Estimates, from a fitted model

For each compound: ML-estimated characteristic Debye temperature [kelvin]; ML-estimated thermal conductivity [W/mK]
CsSnAs = 170 1.0
Ti1.2Ni2Sn1.8 = 340 3.5
TeNiPr = 210 5.4
NdBi2Pt = 170 11
BaFe2Se2S (Pmmn, No. 59) = 210 1.4
ErGaS3 = 270 1.8
Sb2Ir3Se2 = 240 5.2
Nb2Cr = 370 37
Pd0.9Ni0.1Pb2 (I4/mcm, No. 140) = 150 18
Na0.15Li0.85F = 640 6.2
YTi6C6 = 810 25
V5PB2 (I4/mcm, No. 140) = 730 31
Tl2Ni3 = 230 14
C7Fe3Sm3 (P63/m, No. 176) = 440 6.7
Hg3N = 100 7.1
EuIr2 = 220 11